Estimates for ideal, clean interfaces

the HfSi(001)/Ni$_2$Si(100) interface was studied in surrogate r2SCAN+rVV10, where its work of separation (WoS) equals 4.14 J/m².
Fm-3m Xe(100) on Pmc21 AlGaN2(010) [wurtzite (10-10)] was studied in surrogate r2SCAN+rVV10, where its work of separation (WoS) equals 0.24 J/m².
Within surrogate r2SCAN+rVV10, the Sm(0001)/Al$_5$C$_3$N(0001) interface (remark: this method failed a lab check: work of separation) is found to have a work of separation (WoS) of 1.66 J/m².
Within surrogate r2SCAN+rVV10, the Ti$_2$N(110)/KBr(100) interface (remark: this method failed a lab check: work of separation) is found to have a work of separation (WoS) of 0.6 J/m².
the Zr$_5$Al$_3$C(0001)/GaPO$_4$(0001) interface was studied in surrogate r2SCAN+rVV10 (remark: this method failed a lab check: work of separation), where its work of separation (WoS) equals 3.49 J/m².
the IrSi(010)/Ta$_3$AlC$_2$(0001) interface was studied in surrogate r2SCAN+rVV10, where its work of separation (WoS) equals 5.07 J/m².
P63/mmc TiSe(10-10) on Fm-3m NiSi2(111) was studied in surrogate r2SCAN+rVV10, where its work of separation (WoS) equals 1.3 J/m².
Within surrogate r2SCAN+rVV10, P4/mmm BaNb4O6(100) on Pm-3m FeNi3(110) is found to have a work of separation (WoS) of 3.52 J/m².
the SrPd$_2$(100)/Co$_2$FeAl(110) interface was studied in surrogate r2SCAN+rVV10, where its work of separation (WoS) equals 2.77 J/m².
Within surrogate r2SCAN+rVV10, I4/mcm SrS2(112) on Pnma SrZrO3(010) is found to have a work of separation (WoS) of 1.15 J/m².
Within surrogate r2SCAN+rVV10, the Cu$_2$ZnSiS$_4$(110)/YPO$_4$(110) interface is found to have a work of separation (WoS) of 0.67 J/m².
Within surrogate r2SCAN+rVV10, the Ni$_3$Ge(111)/YB$_6$(111) interface is found to have a work of separation (WoS) of 2.68 J/m².
the TiGe$_2$(111)/Ni$_3$C(11-23) interface was studied in surrogate r2SCAN+rVV10, where its work of separation (WoS) equals 3.45 J/m².
Within surrogate r2SCAN+rVV10, P42/mnm RuO2(100) on F-43m YNiSb(110) (remark: this method failed a lab check: work of separation) is found to have a work of separation (WoS) of 2.91 J/m².
Within surrogate r2SCAN+rVV10, Pm-3m LaMg(100) on I-42d MgSiAs2(101) (remark: this method failed a lab check: work of separation) is found to have a work of separation (WoS) of 2.35 J/m².
Fm-3m Pt(111) on R-3m Sr3P2O8(0001) was studied in surrogate r2SCAN+rVV10 (remark: this method failed a lab check: work of separation), where its work of separation (WoS) equals 0.7 J/m².
Pm-3m ThRh3(110) on P4/mmm FePt(101) was studied in surrogate r2SCAN+rVV10, where its work of separation (WoS) equals 3.67 J/m².
the RuO$_2$(100)/Cr$_3$C$_2$(101) interface was studied in surrogate r2SCAN+rVV10, where its work of separation (WoS) equals 3.49 J/m².
Within surrogate r2SCAN+rVV10, La(001) bonded to TaN(10−11) (ε-TaN type) (remark: this method has passed no lab check, and failed one on pairs that react) is found to have an interfacial cleavage energy of 2.74 J/m².
I4/mcm W2B(211) on Fm-3m Co2MnSn(110) was studied in surrogate r2SCAN+rVV10, where its work of separation (WoS) equals 4.32 J/m².
Within surrogate r2SCAN+rVV10, I-42m Cu2HgSiTe4(001) on Pm-3m BaSnO3(110) is found to have a work of separation (WoS) of 0.82 J/m².
Within surrogate r2SCAN+rVV10, the Nb$_4$O$_5$(101)/SrWO$_4$(101) interface (remark: this method failed a lab check: work of separation) is found to have a work of separation (WoS) of 1.47 J/m².
Within surrogate r2SCAN+rVV10, the Pt$_2$Si(100)/PdTe(10-11) interface is found to have a work of separation (WoS) of 2.05 J/m².
Within surrogate r2SCAN+rVV10, the Zr$_5$Te$_4$(110)/OsP$_2$(001) interface (remark: this method failed a lab check: work of separation) is found to have a work of separation (WoS) of 1.71 J/m².
Within surrogate r2SCAN+rVV10, the LaNi$_2$(100)/Ta$_5$B$_6$(010) interface is found to have a work of separation (WoS) of 4.53 J/m².
the Pd$_3$Te$_2$(021)/TaAs(103) interface was studied in surrogate r2SCAN+rVV10, where its work of separation (WoS) equals 1.76 J/m².
Within surrogate r2SCAN+rVV10, the FePt(101)/GdAlO$_3$(110) interface (remark: this method failed a lab check: work of separation) is found to have a work of separation (WoS) of 1.23 J/m².
the NbAs(001)/NdCd(100) interface was studied in surrogate r2SCAN+rVV10, where its work of separation (WoS) equals 3.08 J/m².
Within surrogate r2SCAN+rVV10, the Nd(0001)/ThNi$_2$(10-10) interface is found to have a work of separation (WoS) of 3.33 J/m².
P-6m2 ZrTe(10-10) on Pnma Ir2Si(100) was studied in surrogate r2SCAN+rVV10, where its work of separation (WoS) equals 2 J/m².
Within surrogate r2SCAN+rVV10, the ferroelectric orthorhombic HfO$_2$(100)/NiSi$_3$P$_4$(100) interface is found to have a work of separation (WoS) of 1.23 J/m².
Within surrogate r2SCAN+rVV10, the YB$_6$(110)/tetragonal BaTiO$_3$(210) interface (remark: this method failed a lab check: work of separation) is found to have a work of separation (WoS) of 1.94 J/m².